Machine-learning estimates, not calculations

When the AgInS2(101) [I-42d]/ZnIn2Te4(100) [I-4] interface is calculated with estimated r²SCAN+rVV10, the W_sep is 0.53 J/m2.
We ran estimated r²SCAN+rVV10 on P-31c Ti6O(0001) on Pnma BaI2(001) (remark: this method failed a lab check: work of separation) and found that its W_sep is 1 J/m2.
We ran estimated r²SCAN+rVV10 on the TaN(11-20) [P-6m2]/Al(111) [Fm-3m] interface and found that its W_sep is 3.33 J/m2.
We ran estimated r²SCAN+rVV10 on Pm-3m MgPd(111) on Fm-3m ScS(100) and found that its W_sep is 1.79 J/m2.